# ML estimates for known or invented materials (not first-principles results)

With ML-r2SCAN+rVV10, we obtain for Mg(0001)/NaTaO$_{3}$(001) (orthorhombic perovskite type) (remark: this method failed a lab check) an interface separation energy of 0.96 J m⁻². Calculations on Fe(110)/KCl(001) (rock salt type) with ML-r2SCAN+rVV10 (remark: this method failed a lab check) yield an interface separation energy of 0.45 J m⁻². Calculations on Tl(0001)/NiSi(011) (MnP type) with ML-r2SCAN+rVV10 (remark: this method failed a lab check) yield an interface separation energy of 1.43 J m⁻². Calculations on W(110)/Ta$_{2}$O$_{5}$(111) (B-type pentoxide type) with ML-r2SCAN+rVV10 (remark: this method failed a lab check) yield an interface separation energy of 1.83 J m⁻². With ML-r2SCAN+rVV10, we obtain for Nb(110)/TaC(110) (rock salt type) (remark: this method failed a lab check) an interface separation energy of 5.13 J m⁻². Calculations on Pt(111)/Si-terminated RuSi(111) (caesium chloride type) with ML-r2SCAN+rVV10 (remark: this method failed a lab check) yield an interface separation energy of 3.79 J m⁻². Calculations on Ca(111)/ZnO(11−20) (wurtzite type) with ML-r2SCAN+rVV10 (remark: this method failed a lab check) yield an interface separation energy of 2.11 J m⁻². Calculations on Pd(111) on Pd2Si(11−21) (Fe2P structure) with ML-r2SCAN+rVV10 (remark: this method failed a lab check) yield an interface separation energy of 3.64 J m⁻².